Output of a DFT surrogate for known or invented materials (not first-principles results)

At the ML-HSE06 hybrid DFT level, C17H16N2S3 [P-1] shows a predicted band gap of 2.86 eV.
According to an ML model of an optimally tuned hybrid with spin-orbit coupling, Na₇CdSi₃O₉ [P-3, trigonal] has a predicted band gap of 4.05 eV.
At the ML-HSE06 hybrid DFT level, MnNi5SeS [Cm] shows a predicted band gap of 0.00 eV.
According to ML-DD-RSH-CAM with spin-orbit coupling, Lu₂ZrO₅ [Cmcm, orthorhombic] has a predicted band gap of 7.37 eV.
According to ML-HSE06 hybrid DFT, Lu₁₅FeW₈O₄₈ [P2, monoclinic] has a predicted band gap of 3.73 eV.
According to ML-HSE06 hybrid DFT, Co₂V₂O₇ [C2/m, monoclinic] has a predicted band gap of 2.85 eV.
At the ML-HSE06 hybrid DFT level, Sr₄Y₃HfB₂N₉ [P4/nmm, tetragonal] shows a predicted band gap of 1.27 eV.
According to ML-HSE06 hybrid DFT, InIr2S4 [Fd-3m] has a predicted band gap of 0.00 eV.
According to ML-HSE06 hybrid DFT, InScTeO₆ [P-31c, trigonal] has a predicted band gap of 4.11 eV.
According to ML-HSE06 with spin-orbit coupling, BaSr₂GaCu₂Se₁₀ [P-1, triclinic] has a predicted band gap of 0.46 eV.
According to ML-HSE06 hybrid DFT, LiCa₂IBr₄ [P-1, triclinic] has a predicted band gap of 5.44 eV.
According to ML-HSE06 hybrid DFT, TlZnF₃ [Pm-3m, cubic] has a predicted band gap of 4.99 eV.
At the ML-HSE06 hybrid DFT level, K₄Au₂BiAs [Amm2, orthorhombic] shows a predicted band gap of 1.54 eV.
According to ML-HSE06 hybrid DFT, CsSrRhF₆ [Imma, orthorhombic] has a predicted band gap of 3.34 eV.
According to ML-HSE06 hybrid DFT, Pb₂CuCa₂O₇Cl [P4bm, tetragonal] has a predicted band gap of 1.56 eV.
According to ML-HSE06 hybrid DFT, Cu₂CoGeSe₄ [I-4, tetragonal] has a predicted band gap of 1.28 eV.